Rough figures, taken from calculations and perturbed at random.

Density functional theory with approximate hybrid DFT (HSE06) puts the pair binding energy ((B_{C}–F_{C})•• from B_{C}′ + F_{C}•••, energy released on pairing) for the (F_{C}–B_{C}) defect complex in 4H-SiC at 1.68 eV.
In approximate hybrid DFT (HSE06), the E_rel (Si site, Si0.5Ge0.5 atomic layer 2, main interface site = 0) associated with the Si0.5Ge0.5/Si(001) heterojunction with Ga on an interfacial Ge or Si site (1.69×10¹⁴ atoms/cm²) (remark: the alloy is an ordered stand-in) is -0.02 eV.
For reference, the approximate r2SCAN (VASP, relaxed) bulk-to-site segregation energy for a-Ti0.50Si0.50/Si (contact sample 14, dopant: Sb_Si, plane 5, site 1, NN: 4 Si) is about -0.11 eV.
When the (As_{Si}–Al_{Si}) defect complex in diamond cubic Si (Fd-3m) is treated with approximate DFT (r2SCAN), the lowest calculated energy vs. the NN pair (charge 0, separation 3.85 Å) is about 0.4 eV.
As for the (H_{i}–F_{O}) defect complex in HfZrO4 (Pc, ordered alloy), the metastable (−/0) level relative to the valence band maximum with approximate DFT (r2SCAN) comes out at 3.91 eV.
Applied to H in an interfacial interstitial site of the Si0.5Ge0.5/Si(111) heterostructure (1.95×10¹⁴ atoms/cm²) (remark: the alloy is an ordered stand-in), approximate hybrid DFT (HSE06) gives the energy of the interstitial configuration at the interface, measured from the primary interface site as about 0.00 eV.
The entry for Bi2Te3(0001) with an In(101) overlayer (remark: this method failed a lab check: a barrier's change between two metals on one substrate) records the approximate r2SCAN+rVV10 with HSE06 band edges barrier height Φ_Bn as -0.94 eV.
Approximate hybrid DFT (HSE06) puts the migration barrier in the (0 0 1) plane for diffusion of the Ga_{Zn}-Vac_{Zn} complex in wurtzite ZnO (charge state -1) at about 1.82 eV.
For the P-doped a-Ti0.62(Si,Ge)0.38/Si0.5Ge0.5 interface (sample 3, dopant on Si site 1 in layer 1, coordination 3 Ti + 2 Ge + 1 Si), we find the approximate r2SCAN (VASP, unrelaxed) bulk-to-site segregation energy to be -1.1 eV.
For the (W_{Hf}–La_{Zr}) defect complex in HfZrO4 (Pc, ordered alloy), the approximate DFT (r2SCAN) (−/0) level relative to the valence band maximum is about 3.2 eV.
The short answer is that the approximate r2SCAN+rVV10 with HSE06 band edges electron barrier from PtSe2 into AlOCl for AlOCl on PtSe2 is 2.92 eV.
Note on iron substituted for aluminum or gallium at the interface between Al0.25Ga0.75As and the GaAs(001) substrate (1.56×10¹⁴ atoms/cm²): E_seg (relative to bulk Al0.25Ga0.75As) with approximate hybrid DFT (HSE06) is about 0.0 eV.
We consider La2Si2O7(011) with a LaRh2(100) overlayer (remark: this method failed a lab check: a barrier's change between two metals on one substrate), for which the approximate r2SCAN+rVV10 with HSE06 band edges barrier height Φ_Bn is 1.9 eV.
Approximate r2SCAN with HSE06 band edges predicts the barrier height Φ_Bp for c-BN(110) with an YPt2 overlayer (remark: this method failed its lab check) to be about 2.57 eV.
The approximate HSE06 with spin–orbit coupling hole barrier from InAs0.25P0.75 into InP for the InAs0.25P0.75/InP heterojunction, coherently strained to (001)-oriented InP is 0.26 eV.
